Estimates, from a fitted model

# ML-estimated energy of formation [eV/atom]
Cd2Hf: -0.14
SnAu2: -0.12
Co2ZrSi: -0.67
Ni3Ge4: -0.27
YbBrS: -2.2
Ag3As: 0.03
Tl7Ti3Cl19: -1.5
CeFO (P4/nmm): -4.1
Dy4Au2O9: -2.7
Bi4YBa: -0.73
Li2Zn2FeAs3: -0.44
NiNd2CdSe5: -1.4
BaRb2F4: -3.4
Ba2PClO4: -3.2
Dy2SmI3Cl6: -2.2
Er2Yb: -0.04
Rb2TeCl4: -1.5
Rb5BiO5: -1.4
Nb0.5Ta0.5C0.93: -0.75
tin ditelluride (SnTe2): -0.21
Mo6Ge5: -0.19
HPb2O4 (Fd-3m): -1.0
cerium(IV) germanate (CeGeO4): -2.8
AgRb2Cl3: -1.7
CuRbBr3: -1.1
WNa2SO7: -2.0
HoIS: -2.1
ErKCs2Cl6: -2.5
Zn0.91Co0.09O (P63mc): -1.8
tin tetrachloride (SnCl4) (No. 205): -1.1
Zn3DyNa3Sb4: -0.51
Lu2Sr5O8: -3.4